C8H8P6O3 [P-1, #2] by ML-r2SCAN+rVV10 -> valence-band hole effective mass 5.0 mₑ
NiMo2O7 [P-3] by ML-r2SCAN+U -> valence-band hole effective mass 4.9 mₑ
Ge28H26Mn2Cl4O10 [P-1, #2] by ML-r2SCAN+rVV10 -> valence-band hole effective mass 4.1 mₑ
C3H4BrCdN3S [P21/c, #14] by ML-r2SCAN+rVV10 -> valence-band hole effective mass 5.3 mₑ
TaAgCl6 [I-4m2, #119] by ML-r2SCAN meta-GGA -> valence-band hole effective mass 2.56 mₑ
SbB2CO6 [P-1, #2] by ML-r2SCAN meta-GGA -> valence-band hole effective mass 2.13 mₑ
SnFe8O12 [P21/m, #11] by ML-r2SCAN+U -> valence-band hole effective mass 11.0 mₑ
NiMg30ZnO32 [P4/mmm, #123] by ML-r2SCAN+U -> valence-band hole effective mass 5.8 mₑ
Cs2Al2Sb2O7 [P-3m1] by ML-r2SCAN meta-GGA -> valence-band hole effective mass 7.3 mₑ
ZnZr3Ca2Si3O15 [C2/c, #15] by ML-r2SCAN meta-GGA -> valence-band hole effective mass 5.4 mₑ
NbAgRb2S4 [Fddd, #70] by ML-r2SCAN+rVV10 -> valence-band hole effective mass 1.93 mₑ
C10H10Br2CdN2 [Pnnm, #58] by ML-r2SCAN+rVV10 -> valence-band hole effective mass 2.79 mₑ
Bi3TlO4Cl2 [Amm2, #38] by ML-r2SCAN meta-GGA -> valence-band hole effective mass 1.69 mₑ
WCa3O6 [R-3, #148], carriers: holes by ML-HSE06 with spin-orbit coupling where it matters, averaged at 300 K, over all directions -> direction-averaged hole mass from HSE06 5.5 mₑ
C20H14Br2 [P21/c, #14] by ML-r2SCAN+rVV10 -> valence-band hole effective mass 5.1 mₑ
C7H5CuN6S [P21/c, #14] by ML-r2SCAN+rVV10 -> valence-band hole effective mass 6.9 mₑ
AlNdSrO4 [I4mm, #107] by ML-r2SCAN meta-GGA -> valence-band hole effective mass 1.69 mₑ
C6H7ClCoN2O3 [P21/c] by ML-r2SCAN+rVV10 -> valence-band hole effective mass 17.0 mₑ
PtFrKF6 [P-31c, #163] by ML-r2SCAN meta-GGA -> valence-band hole effective mass 22.1 mₑ
MnNaOF2 [Cmcm, #63] by ML-r2SCAN+U -> valence-band hole effective mass 4.3 mₑ
Cs2NiGeH6Os [R32, #155] by ML-r2SCAN meta-GGA -> valence-band hole effective mass 3.6 mₑ
LiPaBi2S6 [R3] by ML-r2SCAN+rVV10 -> valence-band hole effective mass 1.33 mₑ
CuBiCs2Cl6 [Fm-3m, #225] by ML-r2SCAN+rVV10 -> valence-band hole effective mass 0.59 mₑ
PuBi3Rb3S8 [R-3m, #166] by ML-r2SCAN+rVV10 -> valence-band hole effective mass 1.73 mₑ